Machine-learning estimates, not calculations

Q: What does estimated r²SCAN+rVV10 give for W(110) on Mo5Si3(101) (W5Si3 structure) (remark: this method has passed no lab check, and failed one on pairs that react)?
A: The ideal work of separation is 4.99 J m-2.

Task: estimate the estimated r²SCAN+rVV10 result for the cubic MgAl2O4 (100)/cubic CsPbCl3 (100) interface.
Answer: ideal work of separation 0.85 J m-2

Q: What does estimated r²SCAN+rVV10 give for the tetragonal SrGa4 (103)/cubic Fe (110) interface?
A: The ideal work of separation is 2.58 J m-2.

Task: estimate the estimated r²SCAN+rVV10 result for the NaCl-type TbTe (100)/CsCl-type TmTl (111) interface.
Answer: ideal work of separation 1.27 J m-2

Q: What does estimated r²SCAN+rVV10 give for the L12 Ni3Si (100)/cubic BaO (100) interface (remark: this method failed a lab check: work of separation)?
A: The ideal work of separation is 1.27 J m-2.

Q: What does estimated r²SCAN+rVV10 give for the CsCl-type TbZn (110)/trigonal SrMg2N2 (0001) interface (remark: this method failed a lab check: work of separation)?
A: The ideal work of separation is 1.48 J m-2.

Q: What does estimated r²SCAN+rVV10 give for Pm-3n Cr3Si(100) on P3121 Te(10-10) (remark: this method failed a lab check: work of separation)?
A: The ideal work of separation is 2.48 J m-2.

Q: What does estimated r²SCAN+rVV10 give for the bcc Cs (100)/orthorhombic PtO2 (110) interface (remark: this method failed a lab check: work of separation)?
A: The ideal work of separation is 2.39 J m-2.

Task: estimate the estimated r²SCAN+rVV10 result for Pbcn Mo2C(010) on Fd-3m LuIr2(111).
Answer: ideal work of separation 4.6 J m-2

Task: estimate the estimated r²SCAN+rVV10 result for Pm-3m LaPb3(100) on F-43m ErAuSn(110) (remark: this method failed a lab check: work of separation).
Answer: ideal work of separation 1.72 J m-2

Q: What does estimated r²SCAN+rVV10 give for the tetragonal WSi2 (110)/cubic MgPd (100) interface?
A: The ideal work of separation is 3.31 J m-2.

Task: estimate the estimated r²SCAN+rVV10 result for the hexagonal Mn5Ge3 (10-10)/orthorhombic antiperovskite Ba3GeO (010) interface (remark: this method failed a lab check: work of separation).
Answer: ideal work of separation 1.17 J m-2

Q: What does estimated r²SCAN+rVV10 give for the fcc Cu (100)/tetragonal SrHCl (001) interface (remark: this method failed a lab check: work of separation)?
A: The ideal work of separation is 0.45 J m-2.

Q: What does estimated r²SCAN+rVV10 give for Pm-3m ZrRh3(100) on P63mc GaN(10-10) (remark: this method failed a lab check: work of separation)?
A: The ideal work of separation is 2.94 J m-2.

Task: estimate the estimated r²SCAN+rVV10 result for the fcc Pt (100)/hexagonal SrCuAs (10-10) interface (remark: this method failed a lab check: work of separation).
Answer: ideal work of separation 2.69 J m-2

Task: estimate the estimated r²SCAN+rVV10 result for Fm-3m Pt(111) on Im-3m Fe(100).
Answer: ideal work of separation 4.96 J m-2